Ag1 Er1 S2 (space group I41md) was studied in ML-r2SCAN meta-GGA (remark: without LO-TO splitting), where its maximum zone-center phonon frequency (no LO-TO splitting) equals 296 cm^-1.
As3 Cd2 Ge1 P3 Si2 (space group P2/c) was studied in ML-r2SCAN meta-GGA (remark: without LO-TO splitting), where its maximum zone-center phonon frequency (no LO-TO splitting) equals 482 cm^-1.
N2 Sn1 Ti4 (space group Cmcm) was studied in ML-r2SCAN+rVV10 (remark: without LO-TO splitting), where its maximum zone-center phonon frequency (no LO-TO splitting) equals 602 cm^-1.
Bi1 I3 (space group Pnma) was studied in ML-r2SCAN+rVV10 (remark: without LO-TO splitting), where its maximum zone-center phonon frequency (no LO-TO splitting) equals 149 cm^-1.
Within ML-r2SCAN meta-GGA, Cu1 S4 Sn1 Tl1 (space group Imma) (remark: without LO-TO splitting) is found to have a maximum zone-center phonon frequency (no LO-TO splitting) of 338 cm^-1.
Rb3YU2Te6 (space group C2/m) was studied in ML-r2SCAN meta-GGA (remark: without LO-TO splitting), where its maximum zone-center phonon frequency (no LO-TO splitting) equals 150 cm^-1.
C1 Gd1 Ir3 (space group Pm-3m) was studied in ML-r2SCAN meta-GGA (remark: without LO-TO splitting), where its maximum zone-center phonon frequency (no LO-TO splitting) equals 397 cm^-1.
Ba2 O5 W1 (space group I4cm) was studied in ML-r2SCAN meta-GGA (remark: without LO-TO splitting), where its maximum zone-center phonon frequency (no LO-TO splitting) equals 884 cm^-1.
Within ML-r2SCAN meta-GGA, Ta6S (space group C2/c) (remark: without LO-TO splitting) is found to have a maximum zone-center phonon frequency (no LO-TO splitting) of 398 cm^-1.
Hg2 I1 Sb3 (space group C2/c) was studied in ML-r2SCAN+rVV10 (remark: without LO-TO splitting), where its maximum zone-center phonon frequency (no LO-TO splitting) equals 189 cm^-1.
Within ML-r2SCAN meta-GGA, Al6 N7 Y1 (space group P321) (remark: without LO-TO splitting) is found to have a maximum zone-center phonon frequency (no LO-TO splitting) of 852 cm^-1.
Within ML-r2SCAN+D4, Cd4 H2 S5 (space group P-3m1) (remark: without LO-TO splitting) is found to have a maximum zone-center phonon frequency (no LO-TO splitting) of 2859 cm^-1.
Al2 Ca2 O7 Si1 (space group P-421m) was studied in ML-r2SCAN meta-GGA (remark: without LO-TO splitting), where its maximum zone-center phonon frequency (no LO-TO splitting) equals 1028 cm^-1.
K1 Nb1 S4 Tl2 (space group Pmn21) was studied in ML-r2SCAN+rVV10 (remark: without LO-TO splitting), where its maximum zone-center phonon frequency (no LO-TO splitting) equals 444 cm^-1.
Within ML-r2SCAN meta-GGA, Cs1 F6 Pb2 Rb1 (space group Amm2) (remark: without LO-TO splitting) is found to have a maximum zone-center phonon frequency (no LO-TO splitting) of 366 cm^-1.
Ag2 Ba1 Ga1 S4 (space group I222) was studied in ML-r2SCAN meta-GGA (remark: without LO-TO splitting), where its maximum zone-center phonon frequency (no LO-TO splitting) equals 351 cm^-1.
Ba2 F2 Ni2 P1 Sb1 (space group P4mm) was studied in ML-r2SCAN meta-GGA (remark: without LO-TO splitting), where its maximum zone-center phonon frequency (no LO-TO splitting) equals 315 cm^-1.
C3 Ge3 Sb2 (space group P3) was studied in ML-r2SCAN meta-GGA (remark: without LO-TO splitting), where its maximum zone-center phonon frequency (no LO-TO splitting) equals 1235 cm^-1.
Within ML-r2SCAN+rVV10, Ge1 Sc2 Te4 (space group P2/m) (remark: without LO-TO splitting) is found to have a maximum zone-center phonon frequency (no LO-TO splitting) of 239 cm^-1.
Within ML-r2SCAN meta-GGA, Mg1 O4 Pt1 Zn1 (space group Imma) (remark: without LO-TO splitting) is found to have a maximum zone-center phonon frequency (no LO-TO splitting) of 652 cm^-1.
Within ML-r2SCAN+rVV10, Bi1 O1 Se1 Tl1 (space group P4/nmm) (remark: without LO-TO splitting) is found to have a maximum zone-center phonon frequency (no LO-TO splitting) of 397 cm^-1.
Within ML-r2SCAN meta-GGA, Mg8 Pd1 Pt2 (space group C2/m) (remark: without LO-TO splitting) is found to have a maximum zone-center phonon frequency (no LO-TO splitting) of 310 cm^-1.
Ca2MnTiO6 (space group Fm-3m) was studied in ML-r2SCAN+U (remark: without LO-TO splitting), where its maximum zone-center phonon frequency (no LO-TO splitting) equals 851 cm^-1.
Zr5Pt (space group Cmmm) was studied in ML-r2SCAN meta-GGA (remark: without LO-TO splitting), where its maximum zone-center phonon frequency (no LO-TO splitting) equals 196 cm^-1.
Within ML-r2SCAN meta-GGA, Ba4 Co3 Pt1 S6 Sb3 (space group I4/mmm) (remark: without LO-TO splitting) is found to have a maximum zone-center phonon frequency (no LO-TO splitting) of 352 cm^-1.
Ba1 Cu1 Ge1 O6 (space group P312) was studied in ML-r2SCAN meta-GGA (remark: without LO-TO splitting), where its maximum zone-center phonon frequency (no LO-TO splitting) equals 739 cm^-1.
Ca3 Ga2 O6 (space group C2/c) was studied in ML-r2SCAN meta-GGA (remark: without LO-TO splitting), where its maximum zone-center phonon frequency (no LO-TO splitting) equals 745 cm^-1.
Ba2 La1 O3 (space group Immm) was studied in ML-r2SCAN meta-GGA (remark: without LO-TO splitting), where its maximum zone-center phonon frequency (no LO-TO splitting) equals 341 cm^-1.
Within ML-r2SCAN meta-GGA, Ge1 Lu1 O6 Sr3 (space group R-3c) (remark: without LO-TO splitting) is found to have a maximum zone-center phonon frequency (no LO-TO splitting) of 615 cm^-1.
Within ML-r2SCAN meta-GGA, As2 Cl1 La5 O10 (space group C2/m) (remark: without LO-TO splitting) is found to have a maximum zone-center phonon frequency (no LO-TO splitting) of 740 cm^-1.
Cu1 Fe1 Li1 S4 Sn1 (space group Pc) was studied in ML-r2SCAN+rVV10 (remark: without LO-TO splitting), where its maximum zone-center phonon frequency (no LO-TO splitting) equals 380 cm^-1.
Hf3 O1 (space group R32) was studied in ML-r2SCAN meta-GGA (remark: without LO-TO splitting), where its maximum zone-center phonon frequency (no LO-TO splitting) equals 434 cm^-1.